# Learned estimates of DFT results for known or invented materials

At the ML-r2SCAN level, the (130) surface of Y3InAl (space group Cmcm) shows a work function of 3.4 eV.

According to ML-r2SCAN, Ru3Pt on amorphous SiO2 (remark: a learned potential made the glass) has a unrelaxed work of separation of 0.7 J/m².

At the ML-HSE06 level, Mn2NbO12V3 (space group Pm) shows an electronic permittivity of 5.0.

At the ML-r2SCAN+rVV10 with HSE06 band edges level, ZrS3(001)/Sr3BiN(110) shows a valence offset (film less substrate) of -1.7 eV.

At the ML-DD-RSH-CAM level, the point defect V(O) in K3LiO6Pb2 (space group C2/m) (remark: further charges may be stable) shows a transition level above valence band (+1/0) of 2.9 eV.

At the ML-r2SCAN+U level, CaMoO6Sc2 (space group P1) shows a bulk modulus of 166 GPa.

According to ML-HSE06, on the structure from r2SCAN+U, GaNbO4 (space group Pbcn) has an electronic permittivity of 5.0.

According to ML-r2SCAN, the (0001) surface plane of Ir3W (space group P-6m2) has a surface energy of 2.5 J/m².